Estimated by a model fitted to DFT

ML-estimated r2SCAN+rVV10 run on ZrB2(10-11) [P6/mmm] grown on Rb2P3(001) [Fmmm] (remark: this method failed a lab check: work of separation) finished: work per unit area to separate the interface into two free surfaces = 0.5 J/m²
ML-estimated r2SCAN+rVV10 run on HfC(100) [Fm-3m] grown on NbSi2(10-10) [P6222] finished: work per unit area to separate the interface into two free surfaces = 2.6 J/m²
ML-estimated r2SCAN+rVV10 run on F-43m ZnTe(111)B on P-3m1 Ge2Sb2Te5(0001) finished: work per unit area to separate the interface into two free surfaces = 0.4 J/m²
ML-estimated r2SCAN+rVV10 run on ThSe(100) [Fm-3m] grown on Ru(0001) [P63/mmc] finished: work per unit area to separate the interface into two free surfaces = 2.8 J/m²
ML-estimated r2SCAN+rVV10 run on P6/mmm NdGa2(10-12) on Fm-3m Co2FeAl(100) finished: work per unit area to separate the interface into two free surfaces = 3.5 J/m²
ML-estimated r2SCAN+rVV10 run on Si(111) [Fd-3m] grown on Ba5Ta4O15(0001) [P-3m1] finished: work per unit area to separate the interface into two free surfaces = 0.4 J/m²
ML-estimated r2SCAN+rVV10 run on NbB2(0001) [P6/mmm] grown on SrPd2(110) [Fd-3m] finished: work per unit area to separate the interface into two free surfaces = 3.5 J/m²
ML-estimated r2SCAN+rVV10 run on P-3m1 TiTe2(0001) on R-3m SrSn2As2(0001) finished: work per unit area to separate the interface into two free surfaces = 0.4 J/m²
ML-estimated r2SCAN+rVV10 run on Fm-3m TiC(100) on F-43m InSb(110) (remark: this method failed a lab check: work of separation) finished: work per unit area to separate the interface into two free surfaces = 0.7 J/m²
ML-estimated r2SCAN+rVV10 run on Cr5B3(101) [I4/mcm] grown on ZnGeP2(100) [I-42d] (remark: this method failed a lab check: work of separation) finished: work per unit area to separate the interface into two free surfaces = 3.1 J/m²
ML-estimated r2SCAN+rVV10 run on Mo(110) [Im-3m] grown on AuSn4(010) [Ccce] finished: work per unit area to separate the interface into two free surfaces = 2.9 J/m²
ML-estimated r2SCAN+rVV10 run on Fm-3m Cu(100) on Fm-3m Co(111) finished: work per unit area to separate the interface into two free surfaces = 3.5 J/m²
ML-estimated r2SCAN+rVV10 run on TiS2(0001) [P-3m1] grown on ScPdSb(110) [F-43m] finished: work per unit area to separate the interface into two free surfaces = 1.2 J/m²
ML-estimated r2SCAN+rVV10 run on ScPt3(111) [Pm-3m] grown on V3Si(111) [Pm-3n] finished: work per unit area to separate the interface into two free surfaces = 4.2 J/m²
ML-estimated r2SCAN+rVV10 run on I4/mmm TiH2(101) on F-43m AlSb(100) (remark: this method failed a lab check: work of separation) finished: work per unit area to separate the interface into two free surfaces = 1.1 J/m²
ML-estimated r2SCAN+rVV10 run on P63/mmc Ru(0001) on F-43m LiZnP(110) (remark: this method failed a lab check: work of separation) finished: work per unit area to separate the interface into two free surfaces = 2.6 J/m²
ML-estimated r2SCAN+rVV10 run on Nb2GaC(0001) [P63/mmc] grown on BiO2(100) [C2/c] (remark: this method failed a lab check: work of separation) finished: work per unit area to separate the interface into two free surfaces = 5.2 J/m²
ML-estimated r2SCAN+rVV10 run on BaSe(100) [Fm-3m] grown on SmSF(001) [P4/nmm] finished: work per unit area to separate the interface into two free surfaces = 0.3 J/m²
ML-estimated r2SCAN+rVV10 run on TbHg(110) [Pm-3m] grown on Nb5Si3(110) [I4/mcm] finished: work per unit area to separate the interface into two free surfaces = 2.9 J/m²
ML-estimated r2SCAN+rVV10 run on Pm-3m LaMg(100) on Im-3m Ta(110) finished: work per unit area to separate the interface into two free surfaces = 2.5 J/m²
ML-estimated r2SCAN+rVV10 run on Pnma LaLuO3(100) on Fm-3m Rb2O(110) finished: work per unit area to separate the interface into two free surfaces = 1.1 J/m²
ML-estimated r2SCAN+rVV10 run on Xe(111) [Fm-3m] grown on Y3TaO7(110) [C2221] finished: work per unit area to separate the interface into two free surfaces = 0.2 J/m²
ML-estimated r2SCAN+rVV10 run on Ni(110) [Fm-3m] grown on Li2Se(111) [Fm-3m] (remark: this method failed a lab check: work of separation) finished: work per unit area to separate the interface into two free surfaces = 1.2 J/m²
ML-estimated r2SCAN+rVV10 run on TaB(111) [Cmcm] grown on TiC(100) [Fm-3m] finished: work per unit area to separate the interface into two free surfaces = 3.3 J/m²
ML-estimated r2SCAN+rVV10 run on Hf(0001) [P63/mmc] grown on Ba2ZnBi2(011) [Ibam] (remark: this method failed a lab check: work of separation) finished: work per unit area to separate the interface into two free surfaces = 1.8 J/m²
ML-estimated r2SCAN+rVV10 run on CdO(100) [Fm-3m] grown on Si3Ge(110) [P-4m2] [diamond structure (100)] finished: work per unit area to separate the interface into two free surfaces = 2.3 J/m²
ML-estimated r2SCAN+rVV10 run on Pbcn Mo2C(010) on Pnma Ca2Si(001) (remark: this method failed a lab check: work of separation) finished: work per unit area to separate the interface into two free surfaces = 2.5 J/m²
ML-estimated r2SCAN+rVV10 run on NiSb2(010) [Pnnm] grown on SrPd2(100) [Fd-3m] finished: work per unit area to separate the interface into two free surfaces = 2 J/m²
ML-estimated r2SCAN+rVV10 run on Bi2TeO6(110) [Cmce] grown on Bi2GeO5(110) [Cmc21] finished: work per unit area to separate the interface into two free surfaces = 2 J/m²
ML-estimated r2SCAN+rVV10 run on P63/mmc Cr2AlC(0001) on Pm-3m LaSn3(100) finished: work per unit area to separate the interface into two free surfaces = 3.4 J/m²
ML-estimated r2SCAN+rVV10 run on Fm-3m Co2MnSn(111) on Fm-3m Cu(100) finished: work per unit area to separate the interface into two free surfaces = 3.3 J/m²
ML-estimated r2SCAN+rVV10 run on HfB2(10-11) [P6/mmm] grown on PtSn2(111) [Fm-3m] finished: work per unit area to separate the interface into two free surfaces = 1.8 J/m²